Estimated by a model fitted to DFT

baddeleyite-type hafnium(IV) oxide, B(Hf)-V(Hf) pair | ML-estimated HSE06 hybrid DFT | binding energy Eb (positive means attraction) for neutral defects: 1.34 eV
indium gallium zinc oxide (P2/m), S(O)-V(Ga) pair, ordered alloy structure | estimated HSE06 hybrid DFT | binding energy Eb (positive means attraction) for S(O)⁰ + V(Ga)⁻¹ -> (S(O)-V(Ga))⁻¹: 3.09 eV
c-diindium trioxide, Ca(In)-Cl(O) pair | estimated HSE06 hybrid DFT | binding energy Eb (positive means attraction) for neutral defects: 2.59 eV
sapphire (aluminum(III) oxide), N(O)-Clᵢ pair | ML-estimated HSE06 hybrid DFT | binding energy Eb (positive means attraction) for EF = Ev + Eg/2: 1.07 eV
beta-Ga2O3 (C2/m), Hf on Ga's site next to W on Ga's site | estimated HSE06 hybrid DFT | binding energy Eb (positive means attraction) for n-type limit, EF = Ec: 0.07 eV
monoclinic zirconium(IV) oxide (P2₁/c), Ag(Zr)-Ta(Zr) pair | estimated HSE06 hybrid DFT | binding energy Eb (positive means attraction) for EF = Ev + Eg/2: 0.75 eV
gallium mononitride, Cu(Ga)-P(N) pair | ML-HSE06 hybrid DFT | binding energy Eb (positive means attraction) for neutral defects: 1.33 eV
elemental silicon, Pt(Si)-Siᵢ pair | ML-estimated HSE06 hybrid DFT | binding energy Eb (positive means attraction) for neutral defects: 2.51 eV
wurtzite ZnO (P63mc), Ta on Zn's site next to a vacancy of Zn | ML-HSE06 hybrid DFT | binding energy Eb (positive means attraction) for neutral defects: 5.32 eV
hafnium zirconate (Pc), Ge(Zr)-Si(Hf) pair, ordered alloy structure | ML-estimated HSE06 hybrid DFT | binding energy Eb (positive means attraction) for neutral defects: 0.55 eV
hafnon (hafnium(IV) silicate), C(Si)-Cuᵢ pair | ML-estimated HSE06 hybrid DFT | binding energy Eb (positive means attraction) for C(Si)⁻² + Cuᵢ⁻¹ -> (C(Si)-Cuᵢ)⁻³: 1.6 eV
2H-WSe2 (P63/mmc), Lu on W's site next to Se on W's site | ML-predicted HSE06 hybrid DFT | binding energy Eb (positive means attraction) for p-type limit, EF = Ev: 0.75 eV
4H-carborundum, V(Si)-Cuᵢ pair | estimated HSE06 hybrid DFT | binding energy Eb (positive means attraction) for V(Si)⁻² + Cuᵢ⁻¹ -> (V(Si)-Cuᵢ)⁻³: 4.1 eV
zinc-blende GaAs (F-43m), Al on Ga's site next to a vacancy of As | ML-HSE06 hybrid DFT | binding energy Eb (positive means attraction) for Al(Ga)⁰ + V(As)⁻¹ -> (Al(Ga)-V(As))⁻¹: 0.11 eV
hexagonal germanium(IV) oxide, I(O)-Crᵢ pair | estimated HSE06 hybrid DFT | binding energy Eb (positive means attraction) for I(O)⁺¹ + Crᵢ⁺² -> (I(O)-Crᵢ)⁺³: -1.09 eV
h-BN (P63/mmc), C on N's site next to Mg on B's site | estimated HSE06 hybrid DFT | binding energy Eb (positive means attraction) for neutral defects: 1.25 eV